According to ML-r2SCAN, HfReSi4 in #22 has a density of states at the Fermi energy of 0.265 per eV per atom. At the ML-r2SCAN level, Sr2Pd3ZnSi4 in P-4m2 shows a luminous transmittance of a 10 nm thick film of 41.1 %. According to ML-r2SCAN+U, AsFe5O10P in #2 has a TD of 492 K. At the ML-r2SCAN+rVV10 level, Br14CdGa3Rb2Tl in #89 shows a ΔE to next CB of 0.17 eV. According to ML-r2SCAN, Pt5TiZn2 in #123 has a lowest plasmon energy of 19.0 eV. According to ML-r2SCAN+rVV10, Ba5N5Sb in #12 has a Poisson ratio of 0.299. According to ML-r2SCAN+rVV10, LaTe3 in Cmcm has a small-sphere absorption in water over the 400–700 nm range of 25.1 μm²/μm³. According to ML-r2SCAN, Al2Fe7Sc3 in #166 has a maximum Drude plasma frequency of 3.51 eV. At the ML-r2SCAN level, As8BaCa3H16O32 in #56 shows a B/G of 1.86. At the ML-r2SCAN level, MnNNi2Zn in #123 shows a d ln M/d ln V of 0.83. At the ML-r2SCAN level, Ca2PtSb3Zn4 in #115 shows a dip reflectance of 43.0 %. According to ML-r2SCAN+rVV10, GaLa2 in #62 has a crystal binding energy relative to isolated atoms of 4.31 eV atom⁻¹. At the ML-r2SCAN level, ScCoAs2 in P4/nmm shows a current spin polarisation P of 9 %. According to ML-r2SCAN, YTa2O6 in C2/m has a B/G of 2.19. According to ML-r2SCAN+rVV10, R-3m Bi3Se4(0001) on R-3m SrNiF6(11-20) has a shortest film–substrate distance of 2.52 angstrom. According to ML-r2SCAN, Zn8IrPd4Rh in Cmmm has a crystal binding energy relative to isolated atoms of 3.35 eV atom⁻¹.